Machine-learning estimates for real and hypothetical materials (not first-principles results)

## F₃NiRb (Pm3̄m, cubic)
ML-r2SCAN+U results
hydrostatic bulk modulus: 86 GPa

## AlAu₆W (I4/mmm, tetragonal)
ML-DFT-r2SCAN results
hydrostatic bulk modulus: 161 GPa

## AgGaO₅S (C2/c, monoclinic)
ML-DFT-r2SCAN results
hydrostatic bulk modulus: 87 GPa

## SrY5Zn6 (Cmmm)
ML-DFT-r2SCAN results
hydrostatic bulk modulus: 56 GPa

## Se2NiHf10Sn2O22 (C2/m)
ML-r2SCAN+U results
hydrostatic bulk modulus: 118 GPa

## Ag₈CsF₄₈Fe₈Fr₇ (P2₁/c, monoclinic)
ML-r2SCAN+U results
hydrostatic bulk modulus: 36 GPa

## CuFe₃Sc₈Se₁₉Zr₉ (R3m, rhombohedral)
ML-DFT-r2SCAN results
hydrostatic bulk modulus: 86 GPa

## Sr2HfS4 (I4/mmm)
ML-DFT-r2SCAN results
hydrostatic bulk modulus: 67 GPa